Machine-learning estimates, not calculations

P63/mmc Ti2AlN(0001) on R-3m Ti5Al2C3(0001); ML-estimated r2SCAN+rVV10; work of separation 4.79 J/m2
tetragonal ZrSiS(001)/cubic LaMg(100) interface; ML-estimated r2SCAN+rVV10; work of separation 1.67 J/m2
Pmn21 Te2SO7(010) on P-3m1 La2O2Se(01-11); ML-estimated r2SCAN+rVV10; work of separation 0.22 J/m2
rhombohedral GeTe(11$\bar{2}$0)/rhombohedral KDyS$_2$(10$\bar{1}$4) interface; ML-estimated r2SCAN+rVV10; work of separation 0.42 J/m2
TiAl(101) on top of Fe2P-structured Pd$_2$Si(0001); ML-estimated r2SCAN+rVV10 (remark: this method has passed no lab check, and failed one on pairs that react); work of separation 3.32 J/m2
hexagonal GaS(0001)/orthorhombic Sr$_2$PdO$_3$(001) interface; ML-estimated r2SCAN+rVV10; work of separation 0.41 J/m2
α-CaF$_2$(110)/tetragonal InGaSb$_2$(100) [zincblende (110)] interface; ML-estimated r2SCAN+rVV10; work of separation 0.3 J/m2
trigonal Ti$_2$O(01$\bar{1}$1)/orthorhombic HfGeTe$_4$(010) interface; ML-estimated r2SCAN+rVV10 (remark: this method failed a lab check: work of separation); work of separation 1.26 J/m2
rhombohedral RbYS$_2$(0001)/trigonal CaCd$_2$Sb$_2$(0001) interface; ML-estimated r2SCAN+rVV10; work of separation 0.24 J/m2
pyrochlore-type La$_2$Zr$_2$O$_7$(110)/cubic InAs(110) interface; ML-estimated r2SCAN+rVV10; work of separation 0.51 J/m2
cubic KBr(100)/cubic Na$_2$S(110) interface; ML-estimated r2SCAN+rVV10; work of separation 0.25 J/m2
Sc(0001) on top of Al$_2$O$_3$(100) (β-gallia type); ML-estimated r2SCAN+rVV10 (remark: this method failed a lab check: a work of adhesion's change between two substrates); work of separation 1.42 J/m2
hexagonal LaSeF(0001)/hexagonal BN(0001) interface; ML-estimated r2SCAN+rVV10; work of separation 0.25 J/m2
hexagonal Ru(0001)/hexagonal BeO(0001)A interface; ML-estimated r2SCAN+rVV10 (remark: this method failed a lab check: work of separation); work of separation 1.76 J/m2
W(110) on top of TiSi-terminated Mn5Si3-structured Ti$_5$Si$_3$(0001); ML-estimated r2SCAN+rVV10 (remark: this method has passed no lab check, and failed one on pairs that react); work of separation 4.67 J/m2
Cmcm CaTi2O4(001) on P-62m TaN(10-10); ML-estimated r2SCAN+rVV10; work of separation 3.07 J/m2
P-AuBr(001)/tetragonal SnO(001) interface; ML-estimated r2SCAN+rVV10; work of separation 0.22 J/m2
hexagonal Sc$_5$Si$_3$(0001)/orthorhombic NiGe(101) interface; ML-estimated r2SCAN+rVV10; work of separation 3.23 J/m2
face-centered cubic Rh(110)/cubic YPt$_3$(110) interface; ML-estimated r2SCAN+rVV10; work of separation 4.17 J/m2
Hf(0001) on top of Ca-terminated orthorhombic perovskite-structured CaTiO$_3$(010); ML-estimated r2SCAN+rVV10 (remark: this method failed a lab check: a work of adhesion's change between two substrates); work of separation 1.56 J/m2
hexagonal Ta$_3$AlC$_2$(0001)/cubic FeRh(100) interface; ML-estimated r2SCAN+rVV10; work of separation 4.69 J/m2
Pd(001) on top of CrB-structured NbB(010); ML-estimated r2SCAN+rVV10 (remark: this method has passed no lab check, and failed one on pairs that react); work of separation 4.85 J/m2
body-centered cubic Na(100)/hexagonal LiO(10$\bar{1}$0) interface; ML-estimated r2SCAN+rVV10 (remark: this method failed a lab check: work of separation); work of separation 0.65 J/m2
orthorhombic ScSi(001)/trirutile-type Bi$_2$MgO$_6$(100) interface; ML-estimated r2SCAN+rVV10 (remark: this method failed a lab check: work of separation); work of separation 4.9 J/m2
Fe(110) on LaInO3(010) (orthorhombic perovskite structure); ML-estimated r2SCAN+rVV10 (remark: this method failed a lab check: a work of adhesion's change between two substrates); work of separation 2.44 J/m2
cubic RuAl(110)/trigonal Zr$_5$Te$_6$(10$\bar{1}$1) interface; ML-estimated r2SCAN+rVV10; work of separation 1.93 J/m2
Pd(001) on top of CuAl2-structured Ta$_2$Si(112); ML-estimated r2SCAN+rVV10 (remark: this method has passed no lab check, and failed one on pairs that react); work of separation 4.55 J/m2
P6/mmm CoSn(20-21) on Pna21 MgSiN2(100); ML-estimated r2SCAN+rVV10 (remark: this method failed a lab check: work of separation); work of separation 1.44 J/m2
Pt3Sn(111) on HfGeO4(001) (scheelite structure); ML-estimated r2SCAN+rVV10 (remark: this method failed a lab check: a work of adhesion's change between two substrates); work of separation 0.81 J/m2
Fm-3m Pd(110) on Pm-3m YbIn(111); ML-estimated r2SCAN+rVV10; work of separation 3.7 J/m2
cubic LaH$_2$(111)/tetragonal NbAs(103) interface; ML-estimated r2SCAN+rVV10; work of separation 2.1 J/m2
In(101) on PbO(001) (litharge structure); ML-estimated r2SCAN+rVV10 (remark: this method failed a lab check: a work of adhesion's change between two substrates); work of separation 0.39 J/m2